Rough figures, taken from calculations and perturbed at random

approximate DFT-HSE06 gives the complex formed by a vacant In site and an interstitial F atom in cubic In2O3 (remark: v_In–F_i(0) can rearrange into a lower defect; the host may rearrange around v_In–F_i(0); v_In–F_i can rearrange into a lower defect; F_i can rearrange into a lower defect) a binding energy E_b (positive means attraction) for (Va_In-F_i)^{×} formed from Va_In^{×} + F_i^{×} of 1.29 eV.